Surrogate-model predictions

a film of HfB12 (111) on Pd (111) was studied in ML-predicted r²SCAN+rVV10, where its interfacial work of separation equals 4.9 J m-2.
Within ML-predicted r²SCAN+rVV10, a film of Cu2SnTe3 (101) on α-W (100) is found to have an interfacial work of separation of 3.1 J m-2.
a film of TaAs2 (20-1) on Na2S (111) was studied in ML-predicted r²SCAN+rVV10 (remark: this method failed a lab check: work of separation), where its interfacial work of separation equals 0.4 J m-2.
the Ti (0001)/RuO2 (100) interface was studied in ML-predicted r²SCAN+rVV10 (remark: this method has passed no lab check, and failed one on pairs that react), where its interfacial work of separation equals 7.7 J m-2.
P63/mmc Ti3Al(10-10) on I-4 InPS4(100) was studied in ML-predicted r²SCAN+rVV10 (remark: this method failed a lab check: work of separation), where its interfacial work of separation equals 2.7 J m-2.
the CuZn (110)/NbN (001) interface was studied in ML-predicted r²SCAN+rVV10 (remark: this method has passed no lab check, and failed one on pairs that react), where its interfacial work of separation equals 1.8 J m-2.
Within ML-predicted r²SCAN+rVV10, a film of Co2FeAl (111) on LaRu2 (111) is found to have an interfacial work of separation of 3.4 J m-2.
Within ML-predicted r²SCAN+rVV10, a film of SiO2 (110) (I-42d) on polar orthorhombic ZrO2 (100) is found to have an interfacial work of separation of 3.1 J m-2.
a film of AlB2 (10-11) on TaB2 (10-11) was studied in ML-predicted r²SCAN+rVV10, where its interfacial work of separation equals 3.7 J m-2.
Fm-3m Pt(110) on Cmcm DyCl3(010) was studied in ML-predicted r²SCAN+rVV10 (remark: this method failed a lab check: work of separation), where its interfacial work of separation equals 0.8 J m-2.
a film of CaSO4 (001) on AlF3 (10-14) was studied in ML-predicted r²SCAN+rVV10, where its interfacial work of separation equals 0.9 J m-2.
a film of ZrSi2 (010) on LaSeF (10-10) was studied in ML-predicted r²SCAN+rVV10 (remark: this method failed a lab check: work of separation), where its interfacial work of separation equals 1 J m-2.